Surrogate-model predictions for known or invented materials:

Within ML-r²SCAN, monoclinic ZrCo₆Cu in C2/m is found to have an elastic constant (C66) of 90.2 GPa. C6Tl6N2O2 in P21/c was studied in ML-r²SCAN+rVV10, where its elastic constant (C66) equals 9.7 GPa. Within ML-r²SCAN, monoclinic Y₆BiP₃Se₂ in C2/m is found to have an elastic constant (C66) of 45.2 GPa. C16H20Br10O8Mg in P-1 was studied in ML-r²SCAN+rVV10, where its elastic constant (C66) equals 8.2 GPa. Within ML-r²SCAN, monoclinic KNdP₄O₁₂ in C2/c is found to have an elastic constant (C66) of 27.4 GPa. tetragonal Sr₂TiPd₃Bi₄ in P4̄m2 was studied in ML-r²SCAN+rVV10, where its elastic constant (C66) equals 21.7 GPa. orthorhombic Ca(HF₂)₂ in Fddd was studied in ML-r²SCAN, where its elastic constant (C66) equals 26.1 GPa. Within ML-r²SCAN, tetragonal Ba₂Ag₃Zn₄Ge in P4̄m2 is found to have an elastic constant (C66) of 4.1 GPa. tetragonal TaSiTe in P4/nmm was studied in ML-r²SCAN+rVV10, where its elastic constant (C66) equals 84.3 GPa. Within ML-r²SCAN, tetragonal Mg₃Sc₂Sn₇Ge₃Au₄ in P4̄m2 is found to have an elastic constant (C66) of 29.2 GPa. orthorhombic HfZr₄C₄ in Fmm2 was studied in ML-r²SCAN, where its elastic constant (C66) equals 139.9 GPa. tetragonal YMg₄Zn₄ in P4₂/nmc was studied in ML-r²SCAN, where its elastic constant (C66) equals 30.8 GPa. monoclinic Ba₂Al₂Si₃ in C2/m was studied in ML-r²SCAN, where its elastic constant (C66) equals 29.7 GPa. Within ML-r²SCAN, tetragonal GeZrIn₂ in P4/mmm is found to have an elastic constant (C66) of 42.0 GPa. chalcopyrite-type BeSiP₂ was studied in ML-r²SCAN, where its elastic constant (C66) equals 94.6 GPa. orthorhombic Au₃Al₂Ga in Cmmm was studied in ML-r²SCAN, where its elastic constant (C66) equals 26.6 GPa.